Crystal & Symmetry & System & Theory & Remark & Result \\
\hline
amorphous Sb71Ti18Sr11 oxide & - & - & ML-HSE & a learned potential made the glass & estimated band gap including tail states 3.77 eV \\
amorphous Si72Ta28 oxide & - & - & ML-r2SCAN+rVV10 & a learned potential made the glass & density ρ 3.75 g/cm3 \\
Na14O3La2 & R-3m & - & ML-r2SCAN+rVV10 & - & ΔE$_f$ -0.89 eV per atom \\
SrBaMnGaO$_5$ & C2, #5 & - & ML-r2SCAN+U and HSE06 & - & ε$_s$ 15.3 \\
CdBr$_2$(0001) [4H polytype] with a tetragonal YSi$_2$(001) overlayer & - & - & ML-r2SCAN+rVV10 with HSE06 band edges & this method failed a lab check & Φ$_{Bn}$ 0.38 eV \\
La$_2$Ir$_3$AuSi$_4$ & P-4m2, #115 & - & ML-r²SCAN & - & ΔE$_f$ -0.96 eV per atom \\
NaLuS$_2$(10-14) with a NiSi(001) overlayer & - & - & ML-r2SCAN+rVV10 with HSE06 band edges & this method failed a lab check & Φ$_{Bn}$ 0.91 eV \\
Nb$_2$O$_5$ & Pnma, #62 & - & ML-r²SCAN & - & ε$_s$ 23.1 \\
RaSr3Zr4O12 & I4mm & - & ML-r²SCAN & - & estimated band gap 3.89 eV \\
C$_2$H$_{10}$MgN$_8$O$_4$ & P2$_1$/c, #14 & - & ML-r2SCAN+rVV10 & - & shear modulus 13.9 GPa \\
La5TeS4 & Immm & (101) surface & ML-r2SCAN+rVV10 & - & workfunction 2.45 eV \\
AgGaTe$_2$(110)/Sb$_2$Te$_3$(0001) interface & - & - & ML-r2SCAN+rVV10 with HSE06 band edges & - & barrier height for holes going from the film to the substrate -0.20 eV \\
Mn$_2$Pd$_3$Hg & P4mm, #99 & (001) facet & ML-r²SCAN & - & surface energy σ 1.11 J m-2 \\
SiO$_2$/HfO$_2$ (amorphous, oxide dipole layer with Al/Y = 75/25) & - & - & ML-r²SCAN & a learned potential made the glass; this method failed a lab check; the HfO2 is largely crystalline & ΔVt -0.021 V \\
Cs2Cu3O4 & C2/m & - & ML-r2SCAN+U & - & bulk modulus 41.8 GPa \\
K-doped hcp-Co at 550 K & - & - & ML-r²SCAN & - & ΔG$_{seg}$ at grain boundaries -1.75 eV \\